At the ML-r²SCAN level, ordered Ba$_{1.75}$Ca$_{0.25}$CuP$_{2}$ (I4/mmm, tetragonal) shows a bulk modulus of 50.5 GPa.
At the ML-r²SCAN level, BaAu$_{3}$Ge (P4/nmm, tetragonal) shows a resistivity at 300 K of 71 μΩ cm.
At the ML-r²SCAN level, PbRe on amorphous ZrO2 (remark: a learned potential made the glass) shows a unrelaxed work of separation of 0.25 J/m².
According to ML-r²SCAN, Ag$_{2}$SiSe$_{3}$ (Cc, monoclinic) has an electronic permittivity of 7.62.
At the ML-r²SCAN level, LaAl$_{2}$Ga$_{2}$ (I4/mmm, tetragonal) shows an estimated band gap of 0.00 eV.
At the ML-r²SCAN level, the (310) Na$_{2}$MgGe$_{4}$ surface (I4/m, tetragonal) shows a surface energy of 0.49 J/m2.
According to ML-r2SCAN+rVV10 with HSE06 band edges, $\mathrm{Vac_{O}}$ in Lu$_{2}$O$_{2}$Te (C2/c, monoclinic) (in the growth that favours it most) (remark: further charges may be stable) has a formation energy with Fermi level in mid gap of 0.41 eV.
According to ML-r²SCAN, GaPb on amorphous Al2O3 (remark: a learned potential made the glass) has a unrelaxed work of separation of 0.32 J/m².
At the ML-r2SCAN+rVV10 level, an AuIn$_{2}$(111) contact to single-layer phosphorene shows a unrelaxed work of separation of 0.59 J/m².
At the ML-r²SCAN level, BaCr on amorphous Al2O3 (remark: a learned potential made the glass; this method failed a lab check) shows an effective work function of 3.31 eV.
According to ML-r2SCAN+rVV10, monolayer WSSe (S side down) on PdTe2 has a unrelaxed work of separation of 0.28 J/m².
According to ML-r2SCAN+rVV10, Rh(111) on a Mo$_{2}$C(110) (ζ-Fe2N structure) substrate (remark: this method failed a lab check) has a work of separation of 4.69 J/m².
At the ML model of a learned potential level, amorphous Te$_{0.71}$Si$_{0.15}$Ge$_{0.11}$As$_{0.03}$ shows a density of 4.87 g/cm³.
At the ML-r2SCAN+rVV10 level, GaF$_{3}$(01$\bar{1}$2) on top of Bi$_{2}$Al$_{4}$O$_{9}$(010) (remark: this method failed a lab check) shows a work of separation of 0.46 J/m².
According to ML-r²SCAN, Au(PF6)F (Imma) has a hole mass of 5.9 m_e.
According to ML-r²SCAN, YPt5In2 (I4/mmm) has a plasma frequency of 3.98 eV.